Machine-learning estimates (not simulated directly)

formula & space group & system & theory & specific surface energy [J/m²] \\
\hline
Cu2SiSe2S & Cmc2_1 & (100) face & ML-r2SCAN & 0.2 \\